Predictions of a model fitted to DFT (not first-principles results).

When Ba₃Sr₃Sb₂N₂ (space group P6₃/mmc, No. 194) is calculated with ML-r²SCAN and r²SCAN+rVV10, the electronic polarisability is 50 Å³ per formula unit. We ran ML-r²SCAN shifted to the HSE06 gap on stibiotantalite (TaSbO₄) and found that its ideal PCE at 0.5 μm absorber thickness (direct transitions only) is 0 %.